Estimates for ideal, clean interfaces

1. Nb(100) [Im-3m]/MoGe2(100) [Pnma] stack: ML-predicted r²SCAN+rVV10 work of separation 4.66 J/m²
2. PdSb2(111) [Pa-3]/Dy(0001) [P63/mmc] stack: ML-predicted r²SCAN+rVV10 work of separation 2.99 J/m²